Approximate values: calculated results with some random noise added.

Approximate r2SCAN lowest energy found relative to the nearest pair (charge +3, 3.73 Å apart) for the carbon-fluorine pair (C_Ga–F_N) in hexagonal GaN: 1.60 eV.
Applied to S on Si's site next to Zn on Si's site in diamond cubic Si (Fd-3m), approximate HSE06 gives the transition level below conduction band (+1/0) as about 1.13 eV.
The approximate r2SCAN result for the binding energy (positive if they attract) (Na_Ca(0) + O_F(+1) → Na_Ca–O_F(+1)) of Na on Ca's site next to O on F's site in CaF2 (Fm-3m) (remark: the host may rearrange around Na_Ca–O_F(+1); the host may rearrange around O_F(+1)) is about 1.70 eV.
In the approximate HSE06 description of a vacancy of Zn next to a vacancy of Zn in zinc-blende ZnSe (F-43m) (remark: v_Zn–v_Zn can rearrange into a lower defect), the binding energy (positive if they attract) (v_Zn(-1) + v_Zn(-1) → v_Zn–v_Zn(-2)) is 0.91 eV.
In the approximate HSE06 description of Na as an interstitial at the interface of Si0.5Ge0.5 on Si(111) (1.95×10¹⁴ per cm²) (remark: the alloy is an ordered stand-in), the segregation energy (from the interior of Si0.5Ge0.5) is about 0.00 eV.
Method: approximate r²SCAN+rVV10 with HSE06 band edges; property: valence offset (film less substrate); structure: P3221 SiO2(10-10) on Pna21 CdP2(010); value: about -3.77 eV.
The value we adopt for the approximate r2SCAN segregation energy (from the interior of Si) of a substitutional Zn impurity (Ge or Si site) at the Si0.75Ge0.25-on-Si(110) interface (0.6×10¹⁴ per cm²) (remark: the alloy is an ordered stand-in) is -0.2 eV.
Result for the carbon-silicon pair (C_N–Si_Al) in w-AlN, approximate r2SCAN level, transition level above valence band (+2/+1): about -0.2 eV.
We report the approximate r2SCAN transition level above valence band (-2/-3) for the gallium-vacancy pair (Ga_Si–V_Si) in 4H-SiC (P6_3mc, no. 186) (remark: Ga_Si–v_Si can rearrange into a lower defect) as about 2.7 eV.
Approximate r2SCAN migration barrier (in all three dimensions) for Ca migration by the vacancy mechanism in In2O3 (Ia-3, bixbyite, on In's site, paired with a vacancy of In, charge -4) (remark: The guest and the vacancy have formal charges of one sign, so they may repel, and be kept together only by the definition): about 2.1 eV.
Approximate dielectric-dependent hybrid + SOC hole barrier from the first layer into the second for β-In0.25Ga1.75O3/β-Al0.25Ga1.75O3, pseudomorphic on β-Al0.25Ga1.75O3(001) (remark: this method failed a lab check: barrier for holes): -0.29 eV.
Based on approximate HSE06, the binding energy (positive if they attract) (between neutral defects) for the aluminum-strontium pair (Al_Zr–Sr_Zr) in monoclinic ZrO2 (remark: the host may rearrange around Al_Zr–Sr_Zr(0); the host may rearrange around Sr_Zr(0)) is estimated at about 1.2 eV.
Question: For the aluminum-carbon pair (Al_Zr–C_O) in monoclinic ZrO2, what is the transition level above valence band (+3/+2) in approximate HSE06? Answer: 3.27 eV.
Density functional theory with approximate r2SCAN puts the segregation energy (from the interior of GaN) for Be_Ga or Be_In at the In0.25Ga0.75N/GaN(0001) interface (2.85×10¹⁴ per cm²) at -0.2 eV.
